A fitted model's guesses:

Na₃OCl (110)/orthorhombic SrZrO₃ (010) stack by ML-r2SCAN+rVV10 with HSE06 band edges → valence offset (film less substrate) 0.29 eV
P31c Si3N4(10-10) on Pnnm RuSb2(010) by ML-r2SCAN+rVV10 with HSE06 band edges → valence offset (film less substrate) -1.61 eV
ZrS₃ (001)/WSe₂ (0001) stack by ML-r2SCAN+rVV10 with HSE06 band edges → valence offset (film less substrate) -1.58 eV
CsCl (110)/CoF₂ (100) stack by ML-r2SCAN+rVV10 with HSE06 band edges → valence offset (film less substrate) -0.05 eV
Pnma Sr3GeO(100) on Fd-3m La2Hf2O7(110) by ML-r2SCAN+rVV10 with HSE06 band edges → valence offset (film less substrate) 4.60 eV
P63/mmc CuScO2(11-20) on Pa-3 PtP2(110) by ML-r2SCAN+rVV10 with HSE06 band edges → valence offset (film less substrate) -0.70 eV
FeSe₂ (101)/PbS (100) stack by ML-r2SCAN+rVV10 with HSE06 band edges → valence offset (film less substrate) -0.54 eV
ZnF₂ (101)/MgO (100) stack by ML-r2SCAN+rVV10 with HSE06 band edges → valence offset (film less substrate) -2.04 eV
RbAu (110)/trigonal SiO₂ (101̄1) stack, fit 2 by ML-r2SCAN+rVV10 with HSE06 band edges → valence offset (film less substrate) 4.87 eV
InSe (0001) [P6̄m2]/LiAlGe (110) stack by ML-r2SCAN+rVV10 with HSE06 band edges → valence offset (film less substrate) -1.20 eV
R-3m GeSb2Te4(0001) on P-4m2 Ga2AsP(100) [zincblende (110)] by ML-r2SCAN+rVV10 with HSE06 band edges → valence offset (film less substrate) 0.25 eV
Sr₂In₂O₅ (100)/Y₂MoO₆ (100) stack by ML-r2SCAN+rVV10 with HSE06 band edges → valence offset (film less substrate) 1.27 eV
CaS (100)/SrCaSi (100) stack by ML-r2SCAN+rVV10 with HSE06 band edges → valence offset (film less substrate) -2.70 eV
Imma NiFe2O4(010) [spinel (110)] on I41/amd TiO2(101), fit 3 by ML-r2SCAN+rVV10 with HSE06 band edges → valence offset (film less substrate) 1.29 eV
K₂PdCl₆ (111)/GeSe (100) stack by ML-r2SCAN+rVV10 with HSE06 band edges → valence offset (film less substrate) -1.75 eV
Amm2 La4O4Se3(110) on P21/c La2SiO5(010) by ML-r2SCAN+rVV10 with HSE06 band edges → valence offset (film less substrate) 2.12 eV
Sc₄C₃ (110)/IrAs₃ (110) stack by ML-r2SCAN+rVV10 with HSE06 band edges → valence offset (film less substrate) -0.15 eV
Ge₂ON₂ (110)/DyNiSb (110) stack by ML-r2SCAN+rVV10 with HSE06 band edges (remark: 4f levels left out) → valence offset (film less substrate) -2.88 eV
BaF₂ (111)/Nb₂Se₉ (010) stack by ML-r2SCAN+rVV10 with HSE06 band edges → valence offset (film less substrate) -3.98 eV
P-3m1 Tm2O2S(0001) on R-3m GeSb2Te4(0001) by ML-r2SCAN+rVV10 with HSE06 band edges (remark: 4f levels left out) → valence offset (film less substrate) -1.21 eV
Ca₃PN (100)/Ba₃GeO (010) stack by ML-r2SCAN+rVV10 with HSE06 band edges → valence offset (film less substrate) -0.45 eV
I4/mmm CaO2(001) on Pna21 BiInO3(010) by ML-r2SCAN+rVV10 with HSE06 band edges → valence offset (film less substrate) -0.05 eV
Rb₂PtS₂ (011)/hexagonal BN (0001) stack, fit 2 by ML-r2SCAN+rVV10 with HSE06 band edges → valence offset (film less substrate) 3.38 eV
RbCl (100)/Y₂Ge₂O₇ (001) stack by ML-r2SCAN+rVV10 with HSE06 band edges → valence offset (film less substrate) 0.17 eV